Compound & Symmetry & System & Theory & Remark & Result \\
\hline
amorphous Si₀.₇₇Zr₀.₁₅B₀.₀₈O₀.₄₁₉N₁.₀₂₇ & - & - & ML-r2SCAN+rVV10 & a learned potential made the glass & mass density 3.28 g/cc \\
amorphous B0.7Hf0.3O1.65 on monolayer WS2 & - & - & ML-r2SCAN with hybrid band edges & a learned potential made the glass; this method failed a lab check & conduction-band offset ΔE_c (B₀.₇Hf₀.₃O₁.₆₅ minus WS₂) 2.43 eV \\
PuTiO3Cl & C2/m & temperature: 300 & ML-r2SCAN meta-GGA & - & mean κ_lat at 300 K with no phonon–isotope scattering (r2SCAN phonon BTE) 3.6 W m-1 K-1 \\
amorphous Ge38In28Te34 & - & - & ML-r2SCAN meta-GGA & a learned potential made the glass & zero-frequency dielectric constant 29.8 \\
Pnma GeSe(100) on R-3 Ba2BiSbO6(01-12) & - & - & ML-r2SCAN+rVV10 with HSE06 band edges & - & valence band offset E_v(GeSe) − E_v(Ba₂BiSbO₆) 0.73 eV \\
orthorhombic yttrium iron silicide (Y₄Fe₃Si) & Pmmm, #47 & Yᵢ migration, path: the easiest & ML-r2SCAN on a learned potential's paths & - & diffusion barrier 0.41 eV \\
orthorhombic magnesium beryllium selenide (MgBe₂Se₃) & Fdd2, #43 & - & ML-r2SCAN and r2SCAN+rVV10 & - & optical permittivity ε_opt 5.22 \\
amorphous Fe₅₄Ta₁₆B₃₀ & - & - & ML-r2SCAN meta-GGA & a learned potential made the glass & formation energy E_f -0.05 eV per atom \\
HfSn3O8 & Immm & interstitial H, in the growth that favours it most & ML-r2SCAN with HSE06 band edges & further charges may be stable & E_form (E_F at midgap) -0.23 eV \\
InGaN (In content 12.5%)/AlGaN (Al content 18.75%) heterojunction (substrate: ZnO(0001)) & - & - & ML-HSE06+SOC & this method failed a lab check & valence band offset E_v(In₀.₁₂₅Ga₀.₈₇₅N) − E_v(Al₀.₁₈₇₅Ga₀.₈₁₂₅N) 0.18 eV \\
WSSe monolayer (Se side down)/Fe(100) interface & - & - & ML-r2SCAN+rVV10 & - & ideal work of separation (unrelaxed) 0.92 J/m2 \\
amorphous Al71Zr24Ti5 oxide & - & - & ML-r2SCAN with HSE06's shift & a learned potential made the glass; this method failed a lab check & predicted Tauc optical gap 4.59 eV \\
hexagonal scandium tantalum nitride (ScTa₂N₃) & P6₃/mmc, #194 & - & ML-HSE06 hybrid DFT & - & predicted energy gap 0.00 eV \\
amorphous Ge₁₆Te₁₆Se₆₈ & - & - & ML-r2SCAN+D3 & a learned potential made the glass & energy of formation -0.04 eV per atom \\
Ga4As3P & P-43m & Mg on Ga's site & ML-HSE06 hybrid DFT & further charges may be stable & (−/0) charge transition level above the VBM 0.04 eV \\
rhombohedral yttrium scandium gallium sulfide (Y₂ScGaS₆) & R3, #146 & at a temperature of 300 K & ML-r2SCAN meta-GGA & - & lattice thermal conductivity κ_pure of isotopically pure material 1.68 W m-1 K-1 \\
amorphous 56BaO·29.7GeO₂·14.3Ta₂O₅ & - & - & ML-r2SCAN+rVV10 & a learned potential made the glass & formation energy E_f -2.87 eV per atom \\
tetragonal lanthanum lithium silicide (LaLi₂Si₂) & I4/mmm, #139 & - & ML-DFT (PBEsol) & - & room-temperature resistivity 23.7 μΩ·cm \\
trigonal Rb₂Sr₁₆Sc₂Bi₂Sb₁₀S₃ & P3̄m1, #164 & - & ML-HSE06 hybrid DFT & - & predicted energy gap 1.00 eV \\
PbSnO₃/BaZr₀.₂₅Sn₀.₇₅O₃ heterojunction (substrate: PbSnO₃(001)) & - & - & an ML model of a dielectric-dependent hybrid+SOC & this method failed a lab check & valence band offset E_v(PbSnO₃) − E_v(BaZr₀.₂₅Sn₀.₇₅O₃) 1.03 eV \\
tetragonal ordered Rb₀.₅Li₀.₅F₂ & I4/mcm, #140 & - & ML-r2SCAN meta-GGA & - & bulk modulus 26.7 GPa \\
hexagonal Ru (ruthenium) & P6₃/mmc, #194 & dilute Mn dopant & ML-r2SCAN meta-GGA & - & enthalpy of dissolution of the solute from its elemental form 0.14 eV \\
rhombohedral P₂TeS₆ & R3, #146 & N_S center, at the allowed chemical potentials that minimize its formation energy & ML-r2SCAN+rVV10 with HSE06 band edges & further charges may be stable & E_form (E_F at midgap) 1.97 eV \\
Fd-3m MgAl2O4(100) on P-3m1 BaMg2Bi2(0001) & - & - & ML-r2SCAN+rVV10 with HSE06 band edges & - & valence band offset E_v(MgAl₂O₄) − E_v(BaMg₂Bi₂) -4.97 eV \\
InGaO3 & Pnma & - & ML-r2SCAN meta-GGA & - & electronic contribution to the dielectric constant from r2SCAN 4.42 \\
CsNa2Au3Sb2 & R-3m & - & ML-r2SCAN+rVV10 & - & m_h* 0.281 mₑ \\
MgCd2Te3 & Cc & N on Te's site, in the growth that favours it most & ML-r2SCAN+rVV10 with HSE06 band edges & further charges may be stable & E_form (E_F at midgap) 2.12 eV \\
hexagonal WPt₃ intermetallic & P6₃/mmc, #194 & - & ML-r2SCAN meta-GGA & - & predicted energy gap 0.00 eV \\
film of Hf(0001) on MgTiO₃(101̄4) & - & - & ML-r2SCAN+rVV10 & this method failed a lab check & reversible work per unit area to separate the interface into two free surfaces 2.34 J/m2 \\
trigonal KMgCl₃ (potassium magnesium chloride) & P3m1, #156 & - & ML-r2SCAN+U and HSE06 & - & static dielectric constant κ 7.3 \\
InSe monolayer/PtTe interface & - & - & ML-r2SCAN+rVV10 & - & ideal work of separation (unrelaxed) 0.31 J/m2 \\
GeS monolayer/Ru(0001) interface & - & - & ML-r2SCAN+rVV10 & - & ideal work of separation (unrelaxed) 2.50 J/m2 \\